Learned estimates of DFT results for materials that may not exist (not calculations):

ML-r2SCAN+rVV10 run on Cd2Al2S5 in bilayer form (remark: this method failed a lab check) finished: interfacial work of separation = 0.304 J m⁻²
ML-r2SCAN+rVV10 run on CuInP2Se6 in bilayer form (remark: this method failed a lab check) finished: interfacial work of separation = 0.277 J m⁻²
ML-r2SCAN+rVV10 run on AgTe2I in bilayer form (remark: this method failed a lab check) finished: interfacial work of separation = 0.316 J m⁻²
ML-r2SCAN+rVV10 run on SbTe2 in bilayer form (remark: this method failed a lab check) finished: interfacial work of separation = 0.362 J m⁻²
ML-r2SCAN+rVV10 run on GeH in bilayer form (remark: this method failed a lab check) finished: interfacial work of separation = 0.219 J m⁻²
ML-r2SCAN+rVV10 run on SiAs2 in bilayer form (remark: this method failed a lab check) finished: interfacial work of separation = 0.291 J m⁻²
ML-r2SCAN+rVV10 run on VNi2Te2 in bilayer form (remark: this method failed a lab check) finished: interfacial work of separation = 0.381 J m⁻²
ML-r2SCAN+rVV10 run on HfNbS4 in bilayer form (remark: this method failed a lab check) finished: interfacial work of separation = 0.325 J m⁻²
ML-r2SCAN+rVV10 run on CoS in bilayer form (remark: this method failed a lab check) finished: interfacial work of separation = 0.412 J m⁻²
ML-r2SCAN+rVV10 run on Fe3S4 in bilayer form (remark: this method failed a lab check) finished: interfacial work of separation = 0.381 J m⁻²
ML-r2SCAN+rVV10 run on Zn3In2S6 in bilayer form (remark: this method failed a lab check) finished: interfacial work of separation = 0.501 J m⁻²
ML-r2SCAN+rVV10 run on SrAs2F12 in bilayer form (remark: this method failed a lab check) finished: interfacial work of separation = 0.234 J m⁻²